Approximate values from a learned model for possibly hypothetical materials.

When ZnNiSi [Pnma] is calculated with ML-DFT (r2SCAN), the smallest principal plasma frequency is 4.37 eV.